These calculated values have been blurred a little, so none is exact

## 4H-SiC, B_Si-Mg_Si pair
approximate HSE06 results
remark: B_Si–Mg_Si can rearrange into a lower defect
complex binding energy, B_Si(-1) + Mg_Si(-1) → B_Si–Mg_Si(-2): -0.48 eV

## monoclinic HfO2, S on O's site next to Zr on Hf's site
approximate HSE06 results
fixed-charge binding energy for S_O(0) + Zr_Hf(0) → S_O–Zr_Hf(0): 0.2 eV

## α-Al2O3, interstitial Cu atom adjacent to substitutional Ga on the Al site
approximate HSE06 results
remark: the host may rearrange around Ga_Al–Cu_i(-1); the host may rearrange around Cu_i(-1)
binding energy of the -1 complex: 1.69 eV